Estimated by a model fitted to DFT

We ran estimated r2SCAN+rVV10 on SrTl(110) [Pm-3m] grown on ZrO2(110) [Pca21] (remark: this method failed a lab check: work of separation) and found that its work of separation W_sep is 1.35 J m-2. When Si3N4(10-10) [P63/m] grown on CaCd2As2(0001) [P-3m1] is calculated with estimated r2SCAN+rVV10, the work of separation W_sep is 1.54 J m-2. We ran estimated r2SCAN+rVV10 on Pm-3m LaSn3(100) on Fm-3m Li2S(111) (remark: this method failed a lab check: work of separation) and found that its work of separation W_sep is 0.57 J m-2. We ran estimated r2SCAN+rVV10 on LaMg(100) [Pm-3m] grown on Cu6Sn5(110) [C2/c] and found that its work of separation W_sep is 2.35 J m-2.